Surrogate-model predictions (not simulated directly).

Task: estimate the ML-hybrid DFT (HSE06) result for In5Ta2Gd3Te2O23 [#160].
Answer: estimated band gap 3.79 eV

Task: estimate the ML-HSE06 with spin-orbit coupling result for In5AgS8 [#111].
Answer: estimated band gap 1.63 eV

Q: What does ML-G0W0 with spin-orbit coupling give for La2PbSe4 [#122]?
A: The estimated band gap is 2.37 eV.

Q: What does ML-hybrid DFT (HSE06) give for Cd3Cs4Cl10 [#139]?
A: The estimated band gap is 3.49 eV.

Q: What does ML-hybrid DFT (HSE06) give for Li2Ra3H12 [#164]?
A: The estimated band gap is 3.02 eV.

Task: estimate the ML-hybrid DFT (HSE06) result for V2Ca2CdO8 [#166].
Answer: estimated band gap 4.85 eV

Q: What does ML-DD-r2SCANH give for dilithium acetylide [#71]?
A: The estimated band gap is 6.20 eV.

Q: What does ML-hybrid DFT (HSE06) give for VAlHg4Rb8Ge2Te16 [#111]?
A: The estimated band gap is 1.02 eV.

Task: estimate the ML-hybrid DFT (HSE06) result for TaPb3F11 [#69].
Answer: estimated band gap 5.71 eV

Task: estimate the ML-GW (G₀W₀@HSE06) result for PdHg3Mg8S12 [#1].
Answer: estimated band gap 2.15 eV

Q: What does ML-hybrid DFT (HSE06) give for CdSrFr4Po4 [#23]?
A: The estimated band gap is 1.85 eV.

Q: What does ML-hybrid DFT (HSE06) give for ScRh6Si3Sb [Imma]?
A: The estimated band gap is 0.00 eV.

Q: What does ML-hybrid DFT (HSE06) give for Nb2ZrBa3I9 [#164]?
A: The estimated band gap is 0.59 eV.

Task: estimate the ML-hybrid DFT (HSE06) result for RuTl2Ba9Br8F16 [#2].
Answer: estimated band gap 2.29 eV

Q: What does ML-hybrid DFT (HSE06) give for RbNbB2O6 [Pmn21]?
A: The estimated band gap is 4.94 eV.

Q: What does ML-evGW0 give for calcium perchlorate [#70]?
A: The estimated band gap is 10.58 eV.